Surrogate-model predictions

Within estimated HSE06, a complex of a F interstitial and a Na_i interstitial in zinc-blende SiGe (F-43m) (an ordered alloy) (remark: shallow levels aren't counted) is found to have a transition level above valence band (+2/0) of 0.07 eV.
The nearest-neighbour pair of the B_Ge substitutional defect and Si on the Ge sublattice in hexagonal GeO2 was studied in ML-HSE06 (remark: shallow levels aren't counted), where its transition level above valence band (0/-1) equals 1.8 eV.
P at an O site paired with a vacant O site in rutile SnO2 was studied in ML-HSE06 (remark: shallow levels aren't counted), where its transition level above valence band (+7/+5) equals 0.49 eV.
The nearest-neighbour pair of a vacant In site and Mo on the In sublattice in zinc-blende InP (F-43m) was studied in estimated HSE06 (remark: shallow levels aren't counted), where its transition level for +1/0 relative to the VBM equals 0.26 eV.
Si at a site normally held by Zr and the Ta_Hf substitutional defect on neighbouring sites in HfZrO4 (Pc) (an ordered alloy) was studied in ML-HSE06 (remark: shallow levels aren't counted), where its transition level above valence band (-2/-3) equals 5.27 eV.
A complex of a Be atom occupying a Hf site and F replacing an O atom in HfO2 (Pca21) was studied in estimated HSE06 (remark: shallow levels aren't counted), where its ε(+2/+1) referenced to the valence band edge equals 0.71 eV.
The nearest-neighbour configuration of the S-on-P substitution and interstitial O in zinc-blende GaP was studied in ML-HSE06 (remark: shallow levels aren't counted), where its thermodynamic charge transition level (+1/-1) from the valence band equals 2.24 eV.
Substitutional tellurium on the nitrogen sublattice next to zirconium at a silicon site in β-Si3N4 was studied in ML-HSE06 (remark: shallow levels aren't counted), where its transition level above valence band (+3/+2) equals 0.31 eV.
Within surrogate HSE06, a nearest-neighbor pair of O replacing a F atom and a C atom occupying a F site in fluorite CaF2 (remark: shallow levels aren't counted) is found to have a transition level above valence band (+4/+2) of 3.91 eV.
A single Mo atom replacing Ga as a nearest neighbour of Ti occupying one Ga site in beta-Ga2O3 was studied in estimated HSE06 (remark: shallow levels aren't counted), where its +3/+2 level, VBM-referenced equals 1.69 eV.
Within ML-HSE06, one Fe atom in an interstitial position next to the Al vacancy in theta-Al2O3 (remark: shallow levels aren't counted) is found to have a thermodynamic +1/0 level above the valence band of 1.24 eV.
Within ML-estimated HSE06 hybrid DFT, As on N's site next to interstitial vanadium (V, which isn't a vacancy) in wurtzite GaN (P63mc) (remark: shallow levels aren't counted) is found to have a transition level ε(+/0) measured from the VBM of 2.93 eV.
Within ML-HSE06, a single Na atom replacing Mg and Hf occupying one Mg site side by side in periclase (MgO) (remark: shallow levels aren't counted) is found to have a ε(+1/0) − E_V of 5.67 eV.
Within ML-predicted HSE06, As on S's site next to interstitial Cl in molybdenite (MoS2) (P63/mmc) (remark: shallow levels aren't counted) is found to have a transition level above valence band (0/-1) of 1.4 eV.
The 1NN complex of Ag on the Si sublattice with Ag at a site normally held by Si in diamond cubic Si (Fd-3m) was studied in ML-predicted HSE06 (remark: shallow levels aren't counted), where its transition level above valence band (-1/-2) equals 1.05 eV.
Within estimated HSE06, Mg on Zr's site next to Te on O's site in zircon, ZrSiO4 (remark: shallow levels aren't counted) is found to have a transition level above valence band (-1/-2) of 2.78 eV.